Note: every value here is a machine-learned estimate of the named method's result; none was calculated or measured. Some random noise has been added.

For the lanthanum-bromine pair (La_Ga–Br_O) in monoclinic Ga2O3, the surrogate hybrid DFT (HSE06) binding energy (positive if they attract) (between neutral defects) is about -0.1 eV.
The surrogate hybrid DFT (HSE06) binding energy (positive if they attract) (between neutral defects) for Cu on Sr's site next to interstitial Ru in tetragonal SrTiO3 (I4/mcm) is about 4.54 eV.
The binding energy (positive if they attract) (between neutral defects) that surrogate hybrid DFT (HSE06) assigns to a complex of an Ag-on-Sc substitution and H in an interstitial position in cubic Sc2O3 is about 4.7 eV.
The entry for C on Mg's site next to Cr on Mg's site in MgO (Fm-3m) records the surrogate hybrid DFT (HSE06) binding energy of the complex for neutral defects (positive = bound) as 3.12 eV.
Density functional theory with surrogate hybrid DFT (HSE06) puts the binding energy (positive if they attract) (between neutral defects) for interstitial F next to interstitial Nb in CuAu-I ordered InGaAs2 (P-4m2, an ordered alloy) at 1.14 eV.
For a Sb atom occupying an O lattice site neighboring the Zr interstitial (Sb_{O}–Zr_{i}) in beta-gallium oxide (#12), the surrogate hybrid DFT (HSE06) E_bind for neutral defects (positive = bound) is 1.1 eV.
What does surrogate hybrid DFT (HSE06) give for the defect-pair binding energy of nickel on the Te sublattice and substitutional nitrogen on the Mo site in adjacent positions in the MoTe2 monolayer lattice (remark: all defects neutral)? 1.9 eV.
Surrogate hybrid DFT (HSE06) puts the binding energy (neutral defects, energy cost of separating the pair) for Cd on Zn's site next to interstitial Ta in wurtzite ZnO (P63mc) at 0.64 eV.
For the Auᵢ–Cuᵢ center in anatase titanium dioxide, the binding energy E_b (neutral pair from neutral constituents, positive means attraction) expected from surrogate hybrid DFT (HSE06) is 2.04 eV.
At the surrogate hybrid DFT (HSE06) level, the pairing energy (positive if bound) for neutral pair from neutral constituents for a boron substitutional on silicon complexed with an antimony substitutional on silicon (BSi–SbSi) in beta-silicon nitride is 4.9 eV.
